compound & symmetry & system & method & remark & transition level ε(0/-1) measured from the VBM [eV] \\
\hline
monoclinic Sr2LaAg5S6 & C2/m & point defect K_{Sr} & ML-r2SCAN with HSE06 band edges & further charges may be stable & 0.0 \\
Sr4O(SeO3)Se2 & Pm & N on O's site & ML-r2SCAN with HSE06 band edges & further charges may be stable & 1.1 \\
YOF & R-3m & interstitial Y & ML-HSE & further charges may be stable & 6.0 \\
LaBiCu2O2Se2 & P4mm & N on Se's site & ML-r2SCAN with HSE06 band edges & further charges may be stable & 0.3 \\
monoclinic HgAlF5 & C2/c & point defect Hg_{Al} & ML-r2SCAN with HSE06 band edges & further charges may be stable & 2.6 \\
triclinic Cd3Cr9TeS15 & P1 & point defect Sb_{Cr} & ML-r2SCAN with HSE06 band edges & further charges may be stable & 1.2 \\
AgCdVO4 & Pnma & interstitial H & ML-r2SCAN with HSE06 band edges & further charges may be stable & 3.3 \\
orthorhombic CaFeO(BO3) & Ccc2 & point defect Fe_{B} & ML-r2SCAN with HSE06 band edges & further charges may be stable & 3.3 \\
orthorhombic Sr2PtO4 & Pbam & point defect N_{O} & ML-r2SCAN with HSE06 band edges & further charges may be stable & 1.9 \\
CaSiO3 & P-1 & C on O's site & ML-r2SCAN with HSE06 band edges & further charges may be stable & 3.8 \\
rhombohedral NdMgAlGeTe2 & R-3m & point defect V_{Te} & ML-HSE & further charges may be stable; 4f levels left out & 0.8 \\
AlPS4 & P-42c & Br on S's site & ML-DD-RSH-CAM & further charges may be stable & 2.8 \\